ML estimates:

monoclinic V2IS2 (P21/m) was studied in ML-r2SCAN meta-GGA, where its density of states at the Fermi level equals 0.248 per eV per atom.